Calculated results with some random noise added

crystal, symmetry, case, theory, remark, result
rutile GeO2, -, nearest-neighbor pair of a V_Ge vacancy and fluorine substituting for oxygen, approximate HSE06, F_O–v_Ge(+2) can rearrange into a lower defect; the host may rearrange around F_O–v_Ge(+2); a lower state of F_O–v_Ge(+2) may be missing; F_O–v_Ge can rearrange into a lower defect; v_Ge(0) can rearrange into a lower defect; the host may rearrange around v_Ge(0); v_Ge can rearrange into a lower defect, binding energy at E_F = the valence band's top 1.86 eV
monoclinic HfO2, -, Cu_i interstitial beside N substituting for O, approximate HSE06, the host may rearrange around N_O–Cu_i(+6); N_O–Cu_i(+6) may not be converged; the host may rearrange around N_O(+6); N_O(+6) may not be converged, binding energy (positive if they attract) (Fermi level at the host's own trapped hole's level) -2.21 eV
α-Al2O3, -, Hf_Al substitution beside Hf at an Al site, approximate HSE06, -, binding energy (positive if they attract) (Hf_Al(+1) + Hf_Al(+1) → Hf_Al–Hf_Al(+2)) -0.44 eV
alpha-quartz SiO2, P3221, 1NN complex of a single Ge atom replacing Si with Ge on the Si sublattice, approximate HSE06, -, energy released by the reaction Ge_Si(0) + Ge_Si(0) → Ge_Si–Ge_Si(0) 0.42 eV
β-Ga2O3, -, In on the Ga site beside substitutional Be on the Ga sublattice, approximate HSE06, -, energy released by the reaction Be_Ga(0) + In_Ga(0) → Be_Ga–In_Ga(0) 0.6 eV
B1 MgO, -, nearest-neighbour configuration of a vacancy on the O sublattice and the O monovacancy, approximate HSE06, -, charge-conserving binding energy for v_O(+2) + v_O(+2) → v_O–v_O(+4) -1.19 eV
zinc-blende GaAs, F-43m, S_As-Se_As pair, approximate HSE06, -, complex binding energy for total charge +2 -0.13 eV
diamond, -, Si occupying one C site as a nearest neighbour of the Si_C substitutional defect, approximate HSE06, -, binding energy of the +1 complex -2.63 eV
bixbyite Sc2O3, -, Mg on Sc's site next to Si on Sc's site, approximate HSE06, -, binding energy (positive if they attract) (Mg_Sc(0) + Si_Sc(+1) → Mg_Sc–Si_Sc(+1)) 0.49 eV
h-BN, -, missing B atom beside a Mg_B substitution, approximate HSE06, Mg_B–v_B(-2) may not be converged; Mg_B–v_B can rearrange into a lower defect; v_B can rearrange into a lower defect, fixed-charge binding energy for Mg_B(-1) + v_B(-1) → Mg_B–v_B(-2) 1.89 eV
zinc-blende InP, -, O_P-H_i pair, approximate HSE06, -, pair binding energy (O_P(+1) + H_i(+1) → O_P–H_i(+2)) 1.22 eV
rutile TiO2, -, F substituting for O paired with an empty Ti lattice site at nearest-neighbour distance, approximate HSE06, sensitive to the host's soft mode; F_O–v_Ti can rearrange into a lower defect, binding energy (Fermi level at mid-gap) 0.22 eV
silicon, -, nearest-neighbor pair of a H atom at an interstitial site and a vacancy on the Si site, approximate HSE06, -, charge-neutral pair binding energy 2.69 eV
InGaZnO4, P2/m, "single N atom replacing O paired with Zn substituting for Ga at nearest-neighbour distance, an ordered alloy", approximate HSE06, -, neutral binding energy 0.7 eV
zinc-blende GaP, -, single Cd atom replacing Ga and Si at a site normally held by Ga on neighbouring sites, approximate HSE06, -, binding energy (positive if they attract) (Cd_Ga(-1) + Si_Ga(+1) → Cd_Ga–Si_Ga(0)) 0.77 eV
bixbyite Y2O3, -, F on O's site next to Zr on Y's site, approximate HSE06, -, binding energy (positive if they attract) (between neutral defects) 0.16 eV
β-Si3N4, -, carbon replacing a silicon atom next to an O_N substitution, approximate HSE06, the host may rearrange around O_N(0), binding energy (positive if they attract) (between neutral defects) 2.69 eV
hexagonal La2O3, P-3m1, Ge on La's site next to a vacancy of O, approximate HSE06, -, fixed-charge binding energy for Ge_La(-1) + v_O(+2) → Ge_La–v_O(+1) 1.54 eV
wurtzite GaN, -, Fe on Ga's site next to Si on Ga's site, approximate HSE06, -, binding energy associated with Fe_Ga(-1) + Si_Ga(+1) → Fe_Ga–Si_Ga(0) 0.28 eV
rhombohedral LaAlO3, -, nearest-neighbor pair of a missing Al atom and N at an O site, approximate HSE06, -, binding energy in the neutral charge state 3.87 eV
monoclinic ZrO2, -, substitutional Hf on the Zr site with Ga occupying one Zr site as its nearest neighbour, approximate HSE06, the host may rearrange around Ga_Zr–Hf_Zr(+1); the host may rearrange around Ga_Zr(+1), "complex binding energy, Ga_Zr(+1) + Hf_Zr(0) → Ga_Zr–Hf_Zr(+1) 0.13 eV"
HfZrO4, Pc, "vacancy on the O sublattice with a single Ta atom replacing Hf as its nearest neighbour, an ordered alloy", approximate HSE06, -, binding energy (attraction positive) for Ta_Hf(-1) + v_O(0) → Ta_Hf–v_O(-1) 0.79 eV
wurtzite AlN, -, complex of the Hf_Al substitutional defect and a single Li atom replacing Al at nearest-neighbour separation, approximate HSE06, -, binding energy with the Fermi level at the conduction band's bottom 0.57 eV
zinc-blende SiGe, F-43m, "V_Ge defect next to Sb substituting for Si, an ordered alloy", approximate HSE06, Sb_Si–v_Ge(-2) can rearrange into a lower defect; Sb_Si–v_Ge can rearrange into a lower defect; v_Ge(-3) can rearrange into a lower defect, binding energy (attraction positive) for Sb_Si(+1) + v_Ge(-3) → Sb_Si–v_Ge(-2) 1.91 eV
4H-SiC, -, 1NN complex of P on the C sublattice with one Cl atom in place of a host C atom, approximate HSE06, -, binding energy for E_F pinned at the conduction band's bottom 0.38 eV
bulk 2H-MoS2, -, O_S substitution next to a P atom occupying a S site, approximate HSE06, -, binding energy for O_S(0) + P_S(-1) → O_S–P_S(-1) 0.03 eV
zinc-blende ZnTe, -, nearest-neighbor pair of a tellurium vacancy and phosphorus at a tellurium site, approximate HSE06, P_Te–v_Te can rearrange into a lower defect; v_Te can rearrange into a lower defect, binding energy of the complex formed via P_Te(-1) + v_Te(+2) → P_Te–v_Te(+1) 0.63 eV
wurtzite ZnO, P63mc, single Cu atom replacing Zn in the first coordination shell of Cl substituting for O, approximate HSE06, -, pair binding energy at total charge 0 0.59 eV
bulk 2H-WS2, -, C_S-Nb_W pair, approximate HSE06, -, complex binding energy for total charge -2 -0.96 eV